compound & space group & case & method & remark & transition level ε(0/-1) measured from the VBM [eV] \\
\hline
barium fluoride & Fm-3m & Na_Ba & ML-r2SCAN with HSE06 band edges & further charges may be stable & 2.64 \\
SnZnCuAgTe4 & I-4 & Ni_Sn & ML-DFT-HSE06 & further charges may be stable & 0.04 \\
Cd3Mg2TeS4 & I-4m2 & Co_S & ML-r2SCAN+rVV10 with HSE06 band edges & further charges may be stable & 1.31 \\
Ba8Zr3Ta4O24 & I4/mmm & Br on O's site & ML-DFT-HSE06 & further charges may be stable & 4.44 \\
SnAg2TeS2 & Imm2 & B_Sn & ML-r2SCAN+rVV10 with HSE06 band edges & further charges may be stable & 0.15 \\
Ta3Ag2Cl9 & C2/m & v_Ta & ML-DFT-HSE06 & further charges may be stable & 0.61 \\
Ga2Ba6O3N4 & P-1 & Ba_i & ML-r2SCAN with HSE06 band edges & further charges may be stable & 1.95 \\
Zn6SbP3S16 & P-3m1 & S vacancy & ML-r2SCAN with HSE06 band edges & further charges may be stable & 1.80 \\
hydrohalite (NaCl·2H2O) & - & Cl_i & ML-DFT-HSE06 & further charges may be stable & 2.36 \\
copper zinc germanium sulfide & I-4 & Li_Zn & ML-r2SCAN with HSE06 band edges & further charges may be stable & 0.07 \\
Ca3Ga2N4 & C2/c & S on N's site & ML-r2SCAN with HSE06 band edges & further charges may be stable & 2.82 \\
tin dioxide & Pbcn & N_O & ML-DD-RSH-CAM & further charges may be stable & 3.95 \\
CdZnTe2 & Cm & Li on Zn's site & ML-r2SCAN+rVV10 with HSE06 band edges & further charges may be stable & 0.04 \\
SrSnO3 & Pm-3m & Al on Sn's site & ML-r2SCAN with HSE06 band edges & further charges may be stable & 0.99 \\
MgAl2O4 & Cmcm & Li on Mg's site & ML-r2SCAN with HSE06 band edges & further charges may be stable & 1.52 \\
phosphorus pentoxide & P4122 & v_O & ML-r2SCAN with HSE06 band edges & further charges may be stable & 5.06 \\
Cu$_{2}$Lu$_{2}$HoLiSe$_{6}$ & I$\bar{4}$, tetragonal & Ho antisite on the Cu site & ML-DFT-HSE06 & further charges may be stable; 4f levels left out & 2.25 \\
sulvanite-type copper vanadium selenide & - & Mg_Cu & ML-r2SCAN+rVV10 with HSE06 band edges & further charges may be stable & 1.13 \\
Sr5BaAs4 & C2/m & As_Ba & ML-r2SCAN+rVV10 with HSE06 band edges & further charges may be stable & 0.49 \\
lithium triniobate & Cmcm & C_O & ML-r2SCAN with HSE06 band edges & further charges may be stable & 2.99 \\
tungsten diselenide & P63/mmc & N_Se & ML-r2SCAN+rVV10 with HSE06 band edges & further charges may be stable & 0.28 \\
CuYOSe & P4/nmm, tetragonal & Mn substituting for Y & ML-DFT-HSE06 & further charges may be stable & 0.12 \\
ScPSe3S & P-1 & Pt on Sc's site & ML-DFT-HSE06 & further charges may be stable & 1.09 \\
SrB2S4 & P21/c & P_S & ML-r2SCAN with HSE06 band edges & further charges may be stable & 1.39 \\
Rb2HPO3·H2O & P21/c & v_Rb & ML-DFT-HSE06 & further charges may be stable & 1.04 \\
Y2SrSi3O10 & P-1 & C_Sr & ML-DD-RSH-CAM & further charges may be stable & 6.54 \\
CaHf3O8 & P-1 & Ta_Hf & ML-DFT-HSE06 & further charges may be stable & 4.51 \\
GaBeCuSe3 & Cc & v_Se & ML-DD-RSH-CAM & further charges may be stable & 1.90 \\
CdAlAsSe & R3m & C on As's site & ML-DD-RSH-CAM & further charges may be stable & 0.07 \\
pentasodium aluminate & Pmmn & F_O & ML-DFT-HSE06 & further charges may be stable & 4.47 \\
zinc oxide & P63mc & Li_Zn & ML-DFT-HSE06 & further charges may be stable & 0.12 \\
SiB3 & Imma & Al on Si's site & ML-r2SCAN with HSE06 band edges & further charges may be stable & 1.13 \\